Estimates for ideal, clean interfaces

{"compound": "rhombohedral diyttrium carbide (0001)/orthorhombic scandium monogermanide (010)", "method": "ML-r²SCAN+rVV10", "work of separation W_sep [J/m^2]": 1.64}